1. YPdCd$_2$(171) surface in Cmcm, No. 63: ML-r2SCAN vacuum work function 3.75 eV
2. amorphous Si25Se47S28: ML-r²SCAN with HSE06's shift (remark: a learned potential made the glass; this method failed a lab check) predicted E$_g$ (Tauc) 2.31 eV
3. amorphous Si70Sc30 oxide: ML-r2SCAN (remark: a learned potential made the glass) predicted electronic band gap taking tail states into account 4.33 eV
4. AlS$_{1.29}$N$_{0.14}$/SiGe$_3$ gate stack: ML-r²SCAN with hybrid band edges (remark: a learned potential made the glass; this method failed a lab check) conduction-band offset ΔE$_c$ (barrier for electrons) 1.86 eV
5. In0.25Ga0.75As0.1875Sb0.8125/AlAs0.5625Sb0.4375 on In0.375Al0.625As(001): ML-HSE06 + SOC (remark: this method failed a lab check) band offset VBM(In$_{0.25}$Ga$_{0.75}$As$_{0.1875}$Sb$_{0.8125}$) − VBM(AlAs$_{0.5625}$Sb$_{0.4375}$) 0.94 eV
6. K0.5Ag0.5TaO3/PbZrO3 on Sr0.5Ca0.5HfO3(001): an ML model of a dielectric-dependent hybrid + SOC (remark: this method failed a lab check) band offset VBM(K$_{0.5}$Ag$_{0.5}$TaO$_3$) − VBM(PbZrO$_3$) -0.67 eV
7. Ba$_4$In$_4$SnB$_3$Rh$_4$ in Amm2, No. 38: ML-r2SCAN plasma energy ħω_p 2.64 eV
8. junction between Al$_x$Ga$_{1-x}$As (x = 0.5625) and Al$_x$Ga$_{1-x}$As (x = 0.0625), (001) orientation, at the in-plane lattice constant of InP: ML-HSE06 + SOC (remark: this method failed a lab check) band offset VBM(Al$_{0.5625}$Ga$_{0.4375}$As) − VBM(Al$_{0.0625}$Ga$_{0.9375}$As) -0.29 eV
9. LiHfOF3 in P21: ML-r²SCANh static ε$_r$ 10.6
10. Ga$_2$GeTe in P-4m2, No. 115: ML-r2SCAN r2SCAN high-frequency relative permittivity 14.4
11. amorphous Ge$_{27}$Sb$_{27}$Se$_{16}$Zn$_{30}$: ML-HSE06 (remark: a learned potential made the glass) predicted gap without tail states 1.66 eV
12. Sc$_3$Mo$_2$C$_3$N$_2$ in P6$_3$/mmc, No. 194: ML-r²SCAN, quasi-harmonic to first order mean linear thermal expansion coefficient at room temperature from r2SCAN 6.1 ×10⁻⁶ K⁻¹
13. Ti$_5$MoAl$_4$ in P4/mmm, No. 123: ML-r2SCAN plasma energy ħω_p 2.73 eV
14. BeB$_2$C$_2$ in Pbcn, No. 60, at a temperature of 300 K: ML-r2SCAN lattice contribution to thermal conductivity in the isotopically pure limit 99 W/(m·K)
15. Ta(110) on Li2SiO3(100) (lithium metasilicate structure): ML-r²SCAN+rVV10 with HSE06 band edges Schottky barrier to the conduction band 2.06 eV
16. LaGe4Cu in F-43m: ML-r2SCAN bulk modulus K 72 GPa